compound & space group & theory & heat of formation [eV/atom] \\
\hline
Ag8Sb & Cmcm & ML-r2SCAN meta-GGA & 0.04 \\